Approximate values: calculated results with some random noise added.

System: an aluminum-on-hafnium substitution next to a silicon-on-hafnium substitution in polar orthorhombic HfO₂ (Pca2₁); functional: approximate DFT-HSE06; metastable trap depth E_c − E_t (-1/-2): 0.9 eV.
Within approximate DFT-HSE06, the metastable trap depth E_c − E_t (+2/+1) for a native oxygen interstitial next to a native oxygen interstitial in monoclinic ZnGaInO₄ (P2/m, alloy with ordered site occupancy) comes to about 2.13 eV.
Result for a strontium-on-hafnium substitution next to an interstitial hydrogen atom in monoclinic HfO₂, approximate DFT-HSE06 level, metastable trap depth E_c − E_t (0/-1): 4.07 eV.
Q: What is the approximate DFT-HSE06 metastable donor ionization energy (+1/0) for an yttrium-on-calcium substitution in fluorite CaF₂? A: 0.49 eV.
According to approximate DFT-HSE06, the metastable trap depth E_c − E_t (-3/-4) for a nitrogen-on-oxygen substitution next to a titanium-on-hafnium substitution in polar orthorhombic HfO₂ (Pca2₁) equals about -0.17 eV.
Evaluating the metastable trap depth E_c − E_t (-1/-2) for a carbon-on-oxygen substitution next to a scandium-on-hafnium substitution in monoclinic ZrHfO₄ (Pc, alloy with ordered site occupancy) with approximate DFT-HSE06 gives about 2.01 eV.
[approximate DFT-HSE06] The metastable donor ionization energy (+1/0) for a chlorine-on-oxygen substitution next to an interstitial hydrogen atom in monoclinic ZrO₂ is about 2.6 eV.
We report the approximate DFT-HSE06 metastable donor ionization energy (+1/0) for O on N's site next to P on Si's site in β-Si3N4 (P63/m) as 4.34 eV.
Using approximate DFT-HSE06, we find that the metastable trap depth E_c − E_t (0/-1) for a lanthanum-on-hafnium substitution next to an yttrium-on-hafnium substitution in m-HfO₂ (remark: the host may rearrange around La_Hf–Y_Hf(0)) is about 4.6 eV.
The entry for a fluorine-on-oxygen substitution next to an yttrium-on-hafnium substitution in ferroelectric orthorhombic HfO₂ records the approximate DFT-HSE06 metastable trap depth E_c − E_t (0/-1) as 0.4 eV.
Approximate DFT-HSE06 metastable trap depth E_c − E_t (+2/+1) for a carbon-on-oxygen substitution next to a hafnium-on-zirconium substitution in baddeleyite (ZrO₂): 2.1 eV.
